monoclinic Rb₃ScS₃ (C2/m, #12) by ML-r²SCAN+rVV10, without spin-orbit coupling, averaged at 300 K, over all directions => mean hole effective mass mh* 7 m_0
trigonal Ba₁₂Th₃Zr₃Rh₂ (P31m, #157) by ML-r2SCAN meta-GGA => B0 15 GPa
glassy Al₀.₉₁Ti₀.₀₉O₁.₅₄₅ by ML-r2SCAN meta-GGA (remark: a learned potential made the glass) => static dielectric constant 10
Co5Ga2As (P4/mmm) by ML-r2SCAN meta-GGA => electrical resistivity at 300 K 17 μΩ cm
Sc2Ta2Zn3Pt (Amm2), (122) surface by ML-r2SCAN meta-GGA => surface energy per unit area 1.8 J/m^2
Cs4BrCl3 (Im-3m), (211) surface by ML-r²SCAN+rVV10 => surface energy per unit area 0.3 J/m^2
monoclinic ZnP₂ (P2₁/c, #14), substitutional hafnium impurity at the phosphorus site by ML-HSE06 hybrid DFT (remark: further charges may be stable) => charge-state transition level (0/-) referenced to the VBM 1.2 eV
La3Se4 on c-BN(001) by ML-r²SCAN with HSE06 band edges (remark: this method failed a lab check) => Schottky barrier Φn 3.2 eV
glassy Si₀.₃₈Sc₀.₃₃Al₀.₂₉O₁.₆₉ by ML-HSE06 hybrid DFT (remark: a learned potential made the glass) => estimated Eg including tail states 5.5 eV
(213̄4) rhombohedral CaTi₄(AsO₄)₆ surface (R3̄, #148) by ML-r2SCAN meta-GGA => ionization energy 7.6 eV
Pn-3m Cu2O(111) on Cmcm Al2TiO5(011) by ML-r²SCAN+rVV10 with HSE06 band edges => valence band step from Al₂TiO₅ to Cu₂O 2.7 eV
Y13HfGe7S7 (R3), (3-1-24) surface by ML-RPBE => E_ads(N) from RPBE -0.5 eV